| formula | symmetry | theory | bulk modulus B [GPa] |
|---|---|---|---|
| MgAl5AgS9 | I4_1md | ML-PBEsol | 42.5 |
| Co3N | C2221 | ML-r2SCAN | 199 |
| LaIrCu | Imma | ML-r2SCAN | 130 |
| C6H7N3OS | P-1 | ML-r2SCAN+rVV10 | 14.1 |